Q: What does ML-DFT-r2SCAN give for La3Ge2O7Cl3 (space group P21, #4) (temp. 300 K)?
A: The κ_lat without phonon-isotope scattering is 1.22 W/m-K.

Q: What does ML-DFT-r2SCAN give for Ra5NbSb3O15 (space group P-3m1) (at 300 K)?
A: The κ_lat without phonon-isotope scattering is 2.94 W/m-K.

Task: estimate the ML-DFT-r2SCAN result for Ba5Ca3SeO7 (space group R-3, #148) (temp. 300 K).
Answer: κ_lat without phonon-isotope scattering 1.63 W/m-K

Task: estimate the ML-DFT-r2SCAN result for AsSi2 (space group P6222).
Answer: directionally averaged lattice thermal conductivity κ_l at 300 K for a monoisotopic composition (Peierls–Boltzmann equation, r2SCAN) 28.7 W/m-K

Task: estimate the ML-DFT-r2SCAN result for strontium diselenite (space group Pbcn, #60) (temp. 300 K).
Answer: κ_lat without phonon-isotope scattering 1.03 W/m-K

Task: estimate the ML-DFT-r2SCAN result for La3Lu4Sc9Te18Se6 (space group Ama2, #40) (temp. 300 K).
Answer: κ_lat without phonon-isotope scattering 1.04 W/m-K

Task: estimate the ML-DFT-r2SCAN result for NaP4N7 (space group C2/c) (at 300 K).
Answer: κ_lat without phonon-isotope scattering 19.4 W/m-K

Q: What does ML-r²SCAN+rVV10 give for Tl3GaS6 (space group Cmc21, #36) (temp. 300 K)?
A: The κ_lat without phonon-isotope scattering is 0.48 W/m-K.

Q: What does ML-r²SCAN+rVV10 give for ZrPAuS6 (space group P-1, #2) (temp. 300 K)?
A: The κ_lat without phonon-isotope scattering is 2.26 W/m-K.

Task: estimate the ML-DFT-r2SCAN result for Dy3Ti4Mn2Ag3S16 (space group P21/c, #14) (temp. 300 K).
Answer: κ_lat without phonon-isotope scattering 0.75 W/m-K

Task: estimate the ML-r²SCAN+U result for gillespite I (BaFeSi4O10) (temp. 300 K).
Answer: κ_lat without phonon-isotope scattering 1.43 W/m-K

Task: estimate the ML-DFT-r2SCAN result for Hf2TiPd4Sb4 (space group I-42m, #121) (temp. 300 K).
Answer: κ_lat without phonon-isotope scattering 8.0 W/m-K

Task: estimate the ML-DFT-r2SCAN result for Hf3Zr3N8 (space group Pmmn) (temperature: 300).
Answer: directionally averaged lattice thermal conductivity κ_l at 300 K for a monoisotopic composition (Peierls–Boltzmann equation, r2SCAN) 8.3 W/m-K

Task: estimate the ML-DFT-r2SCAN result for K2CoO4 (space group Pnma, #62) (temp. 300 K).
Answer: κ_lat without phonon-isotope scattering 0.87 W/m-K

Q: What does ML-r²SCAN+rVV10 give for HgMgTe2 (space group Pmn21, #31) (temp. 300 K)?
A: The κ_lat without phonon-isotope scattering is 0.82 W/m-K.

Task: estimate the ML-DFT-r2SCAN result for BaVO2(AsO4) (space group P21/c, #14).
Answer: directionally averaged lattice thermal conductivity κ_l at 300 K for a monoisotopic composition (Peierls–Boltzmann equation, r2SCAN) 1.59 W/m-K

Q: What does ML-DFT-r2SCAN give for CaZnO2 (space group Pna21, #33)?
A: The directionally averaged lattice thermal conductivity κ_l at 300 K for a monoisotopic composition (Peierls–Boltzmann equation, r2SCAN) is 6.7 W/m-K.

Q: What does ML-r²SCAN+rVV10 give for MgCdO2 (space group R3m, #160) (temp. 300 K)?
A: The κ_lat without phonon-isotope scattering is 21.2 W/m-K.

Task: estimate the ML-DFT-r2SCAN result for LiIn2SbO6 (space group P21/c) (at 300 K).
Answer: κ_lat without phonon-isotope scattering 2.89 W/m-K

Task: estimate the ML-r²SCAN+rVV10 result for NaSrBiSe3 (space group P21/m, #11) (temperature: 300).
Answer: directionally averaged lattice thermal conductivity κ_l at 300 K for a monoisotopic composition (Peierls–Boltzmann equation, r2SCAN) 1.18 W/m-K

Task: estimate the ML-DFT-r2SCAN result for antifluorite disodium telluride (temp. 300 K).
Answer: κ_lat without phonon-isotope scattering 3.8 W/m-K

Task: estimate the ML-DFT-r2SCAN result for Ag4ThO4 (space group C2/m).
Answer: directionally averaged lattice thermal conductivity κ_l at 300 K for a monoisotopic composition (Peierls–Boltzmann equation, r2SCAN) 1.87 W/m-K

Q: What does ML-DFT-r2SCAN give for BaIn2Si2O7F2 (space group P-1, #2) (temp. 300 K)?
A: The κ_lat without phonon-isotope scattering is 2.97 W/m-K.

Q: What does ML-DFT-r2SCAN give for CaTiN2 (space group Pmmn, #59)?
A: The directionally averaged lattice thermal conductivity κ_l at 300 K for a monoisotopic composition (Peierls–Boltzmann equation, r2SCAN) is 7.5 W/m-K.